Output of a DFT surrogate for known or invented materials:

Crystal & Symmetry & Method & Spin-splitting energy ΔE (CB) [meV] \\
\hline
Dy3Cu3Si2Te10 & F-43m & ML-r2SCAN with spin–orbit coupling & 0.2 \\